RT ML-estimated static dielectric constant of Ti₂Nb₂TeO₁₁: 53